Estimates, from a fitted model

Columns: ML-estimated E_g [electron volts]; ML-estimated static dielectric constant ε_s; ML-estimated volume modulus [GPa]
TmGaMgO3.44S0.56 4.2 11.4 134
Zn0.49Be0.51Se 3.7 8.4 76
Ba3GeSb2Se8 1.1 23.4 32.5
TaTe0.24Se3.76I 1.1 13.7 23.2
InGeAsSe 0.8 13.6 35.8
MgIn2Se2S2 2.2 10.6 44.6
In5Si0.05Sn0.95Sb3Te 0.21 20.1 45.1
Zn0.01Mn0.99F2 9.5 7.5 88
GaPtS 1.1 18.0 138
As2BeSi 1.7 10.6 87
NdRh0.8Ru0.2O3 1.0 17.3 175
Bi16I4O23Sr 2.5 28.2 43.9
Nd4Rb3Te8Tl 1.8 13.4 26.4
Fm-3m ZnTe0.8S0.2 1.9 12.9 54
CuIn2NaSe4 1.3 10.4 38.9
CoO5Te2 3.4 11.7 41.1
AgCrTe2 0.04 19.4 45.6
As4CdHgSiSn 0.48 17.5 67
ClLi3O4W 5.2 6.1 40.5
orthorhombic K0.03Cs0.97YHgSe3 (Cmcm, orthorhombic) 2.5 14.1 28.4
Sr3Fe4O9 2.1 19.0 119
AlBa2GdSe5 2.6 14.3 43.5
CsNdSe4 1.7 11.4 32.4
Tb2Gd2CdS7 2.1 18.2 77
Mn0.85Ti0.15Se 1.7 14.2 54
cubic AlAs0.9Bi0.1 (F-43m, cubic) 1.8 11.0 72
B6GeLi 2.3 12.0 141
CsGaO2 4.9 9.9 69
O0.03C0.97 2.7 5.8 159
Lu0.9Cr0.1In3S6 1.3 19.5 71
AgIn0.89Ga0.11Te2 1.0 11.1 35.8
CaSb4Zn5 0.14 25.0 50